Estimated by a model fitted to DFT

crystal, symmetry, system, functional, remark, result
diamond (carbon), -, H(i)-Cu(i) complex, surrogate HSE06, -, binding energy of the complex for Cu(i)[+1] + H(i)[+1] ⇌ (Cu(i)–H(i))[+2] (positive = bound) -0.75 eV
indium gallium zinc oxide, "P2/m, monoclinic", "Sc(Ga)-Ge(In) complex, compositionally ordered alloy", ML-HSE06, -, binding energy of the complex for Ge(In)[+1] + Sc(Ga)[0] ⇌ (Ge(In)–Sc(Ga))[+1] (positive = bound) 0.08 eV
4H-carborundum, -, Co(i)-Cl(C) complex, estimated HSE06, shallow levels aren't counted, (0/−1) acceptor level below the conduction band 0.17 eV
alpha-quartz silicon(IV) oxide, -, Na(i)-Li(i) complex, estimated HSE06, -, binding energy of the complex for neutral defects (positive = bound) 3.48 eV
rutile titanium(IV) oxide, "P4_2/mnm, tetragonal", "diffusion of interstitial F, q = -1", ML-predicted r²SCAN, -, migration barrier 0.65 eV
fluorite cerium(IV) oxide, -, P(O)-Ga(Ce) complex, surrogate HSE06, shallow levels aren't counted, (+2/0) transition level above the valence band 2.3 eV
tetragonal tin(II) oxide, "P4/nmm, tetragonal", "diffusion of interstitial Fe, q = +2", surrogate HSE06, -, migration barrier 0.63 eV
HfSiO4, I41/amd, Cd on Si's site next to a vacancy of Si, surrogate HSE06, -, binding energy of the complex for Cd(Si)[+1] + V(Si)[0] ⇌ (Cd(Si)–V(Si))[+1] (positive = bound) 1.8 eV